Estimated by a model fitted to DFT

| Compound | Theory | Remark | Ideal work of separation (W$_{sep}$) [J m-2] |
|---|---|---|---|
| orthorhombic YGe(111) on cubic ScAl$_{3}$(110) | ML-estimated r2SCAN+rVV10 | - | 1.85 |
| rhombohedral In$_{6}$WO$_{12}$(0001) on rhombohedral CaGa$_{2}$As$_{2}$(10$\bar{1}$4) | ML-estimated r2SCAN+rVV10 | - | 0.9 |
| hexagonal Ti$_{2}$InN(0001) on cubic NaCl(100) | ML-estimated r2SCAN+rVV10 | this method failed a lab check: work of separation | 0.49 |
| WC-type ZrTe(11$\bar{2}$0) on anti-Ruddlesden–Popper Ca$_{4}$Bi$_{2}$O(001) | ML-estimated r2SCAN+rVV10 | this method failed a lab check: work of separation | 0.57 |